Estimates from a network trained on simulations for real and hypothetical materials (not first-principles results):

When Sr3TaNb2Cu3S12 in P-1 is calculated with ML-r²SCAN+rVV10 shifted to the HSE06 gap, the long-wavelength Δn is 0.3.

When Ba2NiF6 in C2/m, no. 12 is calculated with ML-r²SCAN shifted to the HSE06 gap, the long-wavelength Δn is 0.012.

We ran ML-r²SCAN+rVV10 shifted to the HSE06 gap on Rb2GaBr3 in C2/c, no. 15 and found that its long-wavelength Δn is 0.06.

When GeC6P2H18Cl4 in P2_1/c, no. 14 is calculated with ML-r²SCAN+rVV10 shifted to the HSE06 gap, the long-wavelength Δn is 0.04.

When Sr10Ni3MoO16 in P21/c is calculated with ML-r²SCAN+U shifted to the HSE06 gap, the long-wavelength Δn is 0.03.

We ran ML-r²SCAN+U shifted to the HSE06 gap on SrMgF4 in Cmcm, no. 63 and found that its long-wavelength Δn is 0.013.

When MnSc2O4 in Imma, no. 74 is calculated with ML-r²SCAN shifted to the HSE06 gap, the long-wavelength Δn is 0.04.

We ran ML-r²SCAN shifted to the HSE06 gap on TlCoTe3 in Pccn, no. 56 and found that its long-wavelength Δn is 0.4.